Q: What does ML-r2SCAN+rVV10 give for the (0001) surface of LiTcO3 (R3c)?
A: The surface energy per unit area is 1.19 J m⁻².

Q: What does ML-r2SCAN give for LaY$_3$Se$_6$ (P2$_1$/m, no. 11)?
A: The ε$_s$ is 16.3.

Q: What does ML-r2SCAN+rVV10 give for amorphous Ag11Te77Se12 (remark: a learned potential made the glass)?
A: The Young's modulus is 23.9 GPa.

Task: estimate the ML model of a dielectric-dependent hybrid + SOC result for the BaHf$_x$Ti$_{1-x}$O$_3$ (x = 0.75)/BaSnO$_3$ interface, strained to BaSn$_{0.5}$Ti$_{0.5}$O$_3$ (001) (remark: this method failed a lab check).
Answer: valence band step from BaSnO$_3$ to BaHf$_{0.75}$Ti$_{0.25}$O$_3$ 0.31 eV

Task: estimate the ML-r2SCAN+rVV10 result for HfTiFePd3 (Cmmm).
Answer: B$_0$ 175 GPa

Q: What does ML-r2SCAN give for GaF3 (R-3c)?
A: The average linear thermal expansivity at T = 300 K is 20.5 ×10⁻⁶ K⁻¹.

Q: What does ML-r2SCAN+rVV10 give for glassy Ge$_{0.38}$P$_{0.16}$Te$_{0.09}$S$_{0.37}$ (remark: a learned potential made the glass)?
A: The Young's modulus is 30.8 GPa.

Task: estimate the ML-r2SCAN+U result for the (10-1) surface plane of Lu$_2$NiMnO$_6$ (P2$_1$/c, no. 14) (from the bulk band edges).
Answer: E$_{vac}$ − E$_{VBM}$ 6.07 eV

Task: estimate the ML-r2SCAN result for Er$_2$Ta$_2$C$_3$ (C2/m, no. 12) (remark: 4f levels left out).
Answer: estimated E$_{gap}$ 0.00 eV

Q: What does ML-r2SCAN with HSE06 band edges give for a PdSn$_4$ contact to ZnSe(001) (remark: this method failed a lab check)?
A: The Schottky barrier height for electrons is 0.98 eV.

Task: estimate the ML-HSE06 result for glassy As$_{0.05}$Sb$_{0.07}$Te$_{0.88}$ (remark: a learned potential made the glass).
Answer: estimated gap without tail states 1.09 eV

Q: What does ML-r2SCAN give for VBi$_2$Rh$_3$ (Pmmm, no. 47)?
A: The estimated E$_{gap}$ is 0.00 eV.

Q: What does ML-r2SCAN+rVV10 with HSE06 band edges give for HfO$_2$(110) (Fm-3m)/PdS(100) (P4$_2$/m)?
A: The valence band step from PdS to HfO$_2$ is -1.57 eV.

Task: estimate the ML-r2SCAN result for Pd$_3$AgSn$_4$ (P6$_3$/mmc, no. 194).
Answer: estimated E$_{gap}$ 0.00 eV

Q: What does ML-HSE06 give for V₆RuZnCu₅O₂₃ (P2₁)?
A: The high-frequency dielectric constant ε$_∞$ is 4.47.

Task: estimate the ML-r2SCAN result for Cs$_3$Hf$_2$CdAs$_3$O$_{14}$ (P-1, no. 2) (remark: without LO-TO splitting).
Answer: ω$_{max}$(Γ) 916 1/cm